Surrogate-model predictions for possibly hypothetical materials (not calculations).

64TiO2–36BaO glass (mol%) by ML-r2SCAN+rVV10 (remark: a learned potential made the glass) → average cation coordination 6.26
72.1TeO2–26.4SnO2–1.5La2O3 glass (mol%) by ML-r2SCAN+rVV10 (remark: a learned potential made the glass) → average cation coordination 4.59
amorphous Ti75Ta18Nb4Ba3 oxide by ML-r2SCAN+rVV10 (remark: a learned potential made the glass) → average cation coordination 5.81
28.2Al2O3–55.1WO3–16.7HfO2 glass (mol%) by ML-r2SCAN+rVV10 (remark: a learned potential made the glass) → average cation coordination 4.90
amorphous Si51Al35La14 oxide by ML-r2SCAN+rVV10 (remark: a learned potential made the glass) → average cation coordination 4.52
La0.58Ta0.38Lu0.04O1.462N0.279 glass by ML-r2SCAN+rVV10 (remark: a learned potential made the glass) → average cation coordination 6.36
amorphous In66Ga19Zn11N4 oxide by ML-r2SCAN+rVV10 (remark: a learned potential made the glass) → average cation coordination 5.26
amorphous Ga65Al35 oxide by ML-r2SCAN+rVV10 (remark: a learned potential made the glass) → average cation coordination 4.58
67.9SiO2–21.2In2O3–10.9SnO2 glass (mol%) by ML-r2SCAN+rVV10 (remark: a learned potential made the glass) → average cation coordination 4.65
77.5TiO2–12.4Ta2O5–10.1ZnO glass (mol%) by ML-r2SCAN+rVV10 (remark: a learned potential made the glass) → average cation coordination 5.57
Si0.79B0.1Y0.11O0.39N1.003 glass by ML-r2SCAN+rVV10 (remark: a learned potential made the glass) → average cation coordination 4.14
amorphous Al40Si39B11P10 oxide by ML-r2SCAN+rVV10 (remark: a learned potential made the glass) → average cation coordination 4.00